ML estimates for possibly hypothetical materials:

cubic LaRh$_{2}$ (110) on top of rhombohedral SrCN$_{2}$ (01$\bar{1}$2), fit 2; ML-r2SCAN+rVV10 with HSE06 band edges (remark: this method failed a lab check); electron injection barrier: 1.7 eV
solid solution of bromine in cobalt at a temperature of 650 K; ML-r2SCAN; GB segregation free energy: -1.2 eV
cubic NaCl (110) with a perovskite Ti$_{3}$AlN (100) overlayer; ML-r2SCAN+rVV10 (remark: this method failed a lab check); work of separation: 0.6 J/m2
non-crystalline Nb$_{0.05}$Te$_{0.82}$Se$_{0.13}$; ML-r2SCAN+rVV10 (remark: a learned potential made the glass); energy of formation ΔE$_{f}$: 0.1 eV/atom
Ba$_{4}$Ti$_{3}$InAg$_{5}$ [Pmm2], neutral $\mathrm{V_{Ba}}$, μ_Ba at the Ba-rich limit; ML-r2SCAN; formation energy: 1.8 eV
non-crystalline Zr$_{0.58}$Lu$_{0.3}$Hf$_{0.12}$O$_{1.85}$; ML-r2SCAN+rVV10 (remark: a learned potential made the glass); mass per unit volume: 7.1 g cm⁻³
SrGeAs$_{2}$ [I$\bar{4}$2d], temperature: 300; ML-r2SCAN+rVV10; lattice contribution to the thermal conductivity at 300 K (directional average, single isotope per element, r2SCAN + BTE): 0.7 W m-1 K-1
Si (100) with a Lu$_{5}$Si$_{3}$ overlayer, with interfacial Ge; ML-r2SCAN with HSE06 band edges (remark: this method failed a lab check); electron injection barrier: 0.2 eV
ErPt2Ge2 [I4/mmm]; ML-r2SCAN; electron-phonon resistivity at 300 K: 35 μΩ cm
Sr$_{2}$Mg$_{3}$Pd$_{2}$ [C2/m]; ML-r2SCAN; G: 21 GPa
Tl2CaSiO6 [Pm]; ML-r2SCAN; m$_{e}$*: 0.4 m_e
Nb3Mo3Al2 [R32]; ML-r2SCAN; G: 91 GPa
Sr$_{3}$Li$_{3}$La$_{3}$Ta$_{6}$Ga$_{2}$Rh$_{3}$ [C2/c]; ML-r2SCAN; ħω_p: 1.9 eV
HfTiO4 [I41/a], Mn on Hf's site, in the growth that favours it most; ML-r2SCAN with HSE06 band edges (remark: further charges may be stable); midgap formation energy: 1.0 eV
Ge$_{3}$I$_{4}$Br$_{2}$ [P$\bar{3}$m1]; ML-HSE06; predicted energy band gap: 2.5 eV
non-crystalline Hf$_{0.52}$Nb$_{0.38}$Sc$_{0.07}$Zr$_{0.03}$O$_{2.15}$; ML-r2SCAN (remark: a learned potential made the glass); zero-frequency dielectric constant: 20
(011)-oriented TlCoHfS$_{3}$ surface [P1]; an ML model of the study of adsorption in HSE06 (starting from r2SCAN's structures); hybrid-DFT (HSE06) adsorption energy for *H: 0.4 eV
amorphous Si77Al19Ti4 oxide; an ML model of a learned potential; density (d): 2.2 g cm⁻³
Ca$_{2}$OS [P4/nmm]; ML-r2SCAN; predicted energy band gap: 3.2 eV
Pb$_{3}$Ca gate electrode on a-ZrO$_{2}$; ML-r2SCAN (remark: a learned potential made the glass); unrelaxed W$_{ad}$: 1.5 J/m2
a-Al$_{2}$Si$_{2}$O$_{7}$/Si interface; ML-r2SCAN with hybrid band edges (remark: a learned potential made the glass; this method failed a lab check); conduction-band offset ΔE$_{c}$ (Al$_{2}$Si$_{2}$O$_{7}$ minus Si): 2.3 eV
largely disordered CuOs gate electrode on a-HfO$_{2}$, with 4.5 interfacial O atoms per nm²; ML-r2SCAN (remark: a learned potential made the glass; this method failed a lab check); eWF: 5.1 eV
TaN (100) contact to 1L-MoSi$_{2}$N$_{4}$; ML-r2SCAN+rVV10; work per unit area to rigidly separate the interface: 0.9 J/m2
Sc6Fe2Ag [Immm], (001) surface; ML-PBEsol; work function: 3.1 eV
MgSe$_{0.6875}$S$_{0.3125}$/Ge heterojunction, pseudomorphic on InP(001); ML-HSE06 + spin-orbit coupling (remark: this method failed a lab check); valence band offset of MgS$_{0.3125}$Se$_{0.6875}$ with respect to Ge: -2.3 eV
BaMoO$_{4}$ [I4$_{1}$/a], $\mathrm{H_{i}}$; ML-HSE06 (remark: further charges may be stable); trap level E$_{t}$ − E$_{v}$ (+/0): 4.1 eV
Tm$_{3}$Al$_{5}$Ag$_{3}$Pt$_{9}$ [Pmmn]; ML-r2SCAN (remark: 4f levels left out); predicted energy band gap: 0.0 eV
Ag2B2Se3S [C2]; ML-r2SCAN (remark: without LO-TO splitting); ω$_{max}$(Γ): 627 1/cm
CaZnAl$_{3}$ [Cmcm]; ML-r2SCAN; predicted energy band gap: 0.0 eV
YRh$_{2}$Ge [P6$_{3}$/mmc]; ML-r2SCAN; ΔH$_{f}$: -0.9 eV/atom
Gd$_{5}$Sn$_{3}$O [P6$_{3}$/mcm]; ML-r2SCAN; G: 46 GPa
(211)-oriented SrS surface [Fm$\bar{3}$m], from the bulk band edges; ML-r2SCAN+rVV10; ionization energy: 4.8 eV